Estimates from a network trained on simulations for known or invented materials (not calculations):

| Formula | Functional | Remark | Result |
|---|---|---|---|
| amorphous Nd0.6Ga0.4O0.91N0.39/Si stack | ML-r2SCAN with hybrid band edges | a learned potential made the glass; this method failed a lab check; 4f levels left out | conduction-edge offset (Nd0.6Ga0.4O0.91N0.39 relative to Si) 0.95 eV |
| amorphous Hf0.6Al0.4O1.8/Ge stack | ML-r2SCAN with hybrid band edges | a learned potential made the glass; this method failed a lab check | conduction-edge offset (Hf0.6Al0.4O1.8 relative to Ge) 2.87 eV |
| amorphous Ta0.9Sc0.1O2.4/ML MoSe2 stack | ML-r2SCAN with hybrid band edges | a learned potential made the glass; this method failed a lab check | conduction-edge offset (Ta0.9Sc0.1O2.4 relative to MoSe2) 0.76 eV |
| amorphous InN on monolayer WSe2 | ML-r2SCAN with hybrid band edges | a learned potential made the glass; this method failed a lab check | conduction-edge offset (InN relative to WSe2) -1.05 eV |
| amorphous Nb0.5Y0.5O1.71N0.19 on 4H-SiC | ML-r2SCAN with hybrid band edges | a learned potential made the glass; this method failed a lab check | conduction-edge offset (Nb0.5Y0.5O1.71N0.19 relative to 4H-SiC) -0.49 eV |
| amorphous Be0.7Sn0.3O/GaN stack | ML-r2SCAN with hybrid band edges | a learned potential made the glass; this method failed a lab check | conduction-edge offset (Be0.7Sn0.3O1 relative to GaN) 0.52 eV |
| amorphous Si0.7La0.3O1.13N0.48/GaN stack | ML-r2SCAN with hybrid band edges | a learned potential made the glass; this method failed a lab check | conduction-edge offset (Si0.7La0.3O1.13N0.48 relative to GaN) 2.59 eV |
| amorphous Zn0.7Ti0.3O1.3/GaP stack | ML-r2SCAN with hybrid band edges | a learned potential made the glass; this method failed a lab check | conduction-edge offset (Zn0.7Ti0.3O1.3 relative to GaP) 0.25 eV |